Approximate values from a learned model for possibly hypothetical materials (not first-principles results):

ML-r2SCAN with hybrid band edges predicts that an a-Nb0.7Ti0.3O2.35/GaN stack (remark: a learned potential made the glass; this method failed a lab check) has an electron barrier of 0.7 eV. ML-r2SCAN, quasi-harmonic to first order predicts that tetragonal La2Ti9N16 (space group No. 99) has a mean linear thermal expansion at 300 K by r2SCAN of 7 10⁻⁶/K. ML-r2SCAN+rVV10 gives Zr–Lu–Al–O glass (17.9 at.% Zr, 14.9 at.% Lu, 3.6 at.% Al and 63.6 at.% O) (remark: a learned potential made the glass) a Young's modulus of 131 GPa. ML-r²SCAN predicts that triclinic C18H4F10N2O (space group No. 1) has a mean lattice thermal conductivity with one isotope of each element at 300 K by the Boltzmann equation in r2SCAN of 1.5 W/(m K).